{"compound": "Sr2NAt", "space_group": "R-3m, no. 166", "system": "(01-12) surface, from the bulk band edges", "method": "ML-HSE06 hybrid DFT", "ionization energy [eV]": 4.12}
{"compound": "LiSc3(H2PO3)6(HPO3)2", "space_group": "P-1", "method": "ML-r2SCAN meta-GGA", "estimated band gap [eV]": 5.69}
{"compound": "Ga0.5In0.5P/In0.875Al0.125As0.6875P0.3125 heterostructure, coherently strained to (001)-oriented Al0.6875Ga0.3125As", "method": "ML-HSE06 with spin–orbit coupling", "remark": "this method failed a lab check", "hole barrier from the first layer into the second [eV]": -0.53}
{"compound": "crystalline RuW gate on a-HfO2, with 4.5 O/nm² at the interface", "method": "ML-r2SCAN meta-GGA", "remark": "a learned potential made the glass", "unrelaxed work of separation [J/m²]": 2.75}
{"compound": "SiScAlON glass (17.3 at.% Si, 13.1 at.% Sc, 8.1 at.% Al, 52.4 at.% O and 9.2 at.% N)", "method": "ML-r2SCAN meta-GGA", "remark": "a learned potential made the glass", "formation energy [eV/atom]": -2.90}
{"compound": "hafnia", "space_group": "Pnma, no. 62", "system": "Hf-site Zr (Zr_Hf), in the growth limit that most favours this defect", "method": "ML-r2SCAN with HSE06 band edges", "remark": "further charges may be stable", "formation energy with Fermi level in mid gap [eV]": 0.55}
{"compound": "SrMg2As2", "space_group": "P-3m1, no. 164", "system": "As monovacancy (V_As)", "method": "ML-HSE06 hybrid DFT", "remark": "further charges may be stable", "transition level above valence band (+1/0) [eV]": 1.89}
{"compound": "Na2(UO2)3(P2O7)2", "space_group": "P-1, no. 2", "method": "ML-r2SCAN meta-GGA", "shear modulus [GPa]": 22.4}
{"compound": "Mg4Sc6O9F8", "space_group": "P42/nmc, no. 137", "method": "ML-HSE06 hybrid DFT", "electronic permittivity": 3.08}
{"compound": "K2PdBr2F4", "space_group": "I4/mmm, no. 139", "method": "ML-HSE06 hybrid DFT", "estimated band gap [eV]": 2.13}
{"compound": "SnF2", "space_group": "Fm-3m", "system": "(331) surface, from the bulk band edges", "method": "ML-r2SCAN meta-GGA", "ionization energy [eV]": 5.96}
{"compound": "La0.5Y0.5Al0.25Sc0.75O3/Sr0.5Ba0.5HfO3 heterostructure, coherently strained to (001)-oriented PbSnO3", "method": "an ML model of a dielectric-dependent hybrid with spin–orbit coupling", "remark": "this method failed a lab check", "hole barrier from the first layer into the second [eV]": 0.49}
{"compound": "Mn9Ni7Te8Se3S7", "space_group": "P4mm, no. 99", "system": "(Te_Mn + Mn_Te) defect complex, charge: 0", "method": "ML-r2SCAN+rVV10", "energy to exchange two nearby atoms [eV]": 2.49}
{"compound": "MnTi4Ga5", "space_group": "P4/mmm, no. 123", "system": "(001) surface", "method": "an ML model of the study of adsorption in HSE06 (starting from r2SCAN's structures)", "adsorption energy of NH3 by HSE06 [eV]": -0.84}
{"compound": "LaSm7W4N16", "space_group": "Fddd, no. 70", "method": "ML-evGW0", "remark": "4f levels left out", "estimated band gap [eV]": 2.30}
{"compound": "Mg3Ni3PtO8", "space_group": "R-3m, no. 166", "method": "ML-r2SCAN+U", "remark": "without LO-TO splitting", "highest zone-center phonon frequency [cm-1]": 600}
{"compound": "Sr3Ca3Al2N6", "space_group": "P-1, no. 2", "system": "temperature: 300", "method": "ML-r2SCAN meta-GGA", "mean lattice thermal conductivity with one isotope of each element at 300 K by the Boltzmann equation in r2SCAN [W/(m K)]": 2.84}
{"compound": "Fm-3m TaC(100) on Pbcn CaB2O4(101)", "method": "ML-r2SCAN+rVV10 with HSE06 band edges", "remark": "this method failed a lab check", "electron barrier [eV]": 2.14}
{"compound": "bismuth niobate", "space_group": "C2/m, no. 12", "method": "ML-r2SCAN+U", "bulk modulus [GPa]": 101}
{"compound": "LaMn4ReO9", "space_group": "R-3c, no. 167", "method": "ML-HSE06 hybrid DFT", "estimated band gap [eV]": 1.49}
{"compound": "AlGaScON glass (20.3 at.% Al, 16.5 at.% Ga, 5.5 at.% Sc, 46.8 at.% O and 11 at.% N)", "method": "ML-r2SCAN meta-GGA", "remark": "a learned potential made the glass", "formation energy [eV/atom]": -2.48}
{"compound": "RaRuZn4", "space_group": "Pmma, no. 51", "method": "ML-r2SCAN meta-GGA", "formation energy [eV/atom]": -0.14}
{"compound": "K4TlVMo2O12", "space_group": "P-1, no. 2", "system": "neutral O monovacancy (v_O), O-rich", "method": "ML-r2SCAN meta-GGA", "formation energy [eV]": 1.58}
{"compound": "BaMg2Bi2(0001)/NaCl(110)", "method": "ML-r2SCAN+rVV10", "remark": "this method failed a lab check", "work of separation [J/m²]": 0.53}
{"compound": "Cd2BeTe3", "space_group": "Pna21", "method": "ML-r2SCAN+rVV10", "formation energy [eV/atom]": -0.48}
{"compound": "RuRhTa2", "space_group": "Fm-3m", "system": "(100) surface", "method": "ML-r2SCAN meta-GGA", "work function [eV]": 4.14}
{"compound": "ZrPt3/diamond(001) metal-semiconductor junction", "method": "ML-r2SCAN with HSE06 band edges", "remark": "this method failed a lab check", "electron barrier [eV]": 4.37}
{"compound": "ilmenite-structured MgTiO3(0001)–Pd(001) interface", "method": "ML-r2SCAN+rVV10 with HSE06 band edges", "electron barrier [eV]": 2.52}
{"compound": "CeCr3PHRu4", "space_group": "P4/nmm, no. 129", "method": "ML-r2SCAN meta-GGA", "formation energy [eV/atom]": -0.37}
{"compound": "Rb4K2O", "space_group": "I4/mmm, no. 139", "method": "ML-r2SCAN meta-GGA", "remark": "without LO-TO splitting", "highest zone-center phonon frequency [cm-1]": 237}
{"compound": "K2NaPaSe4", "space_group": "P4/mbm, no. 127", "method": "ML-r2SCAN+rVV10", "mean electron effective mass [m_e]": 10.0}
{"compound": "PdTe(10-10)/GaPO4(10-10)", "method": "ML-r2SCAN+rVV10", "remark": "this method failed a lab check", "work of separation [J/m²]": 0.33}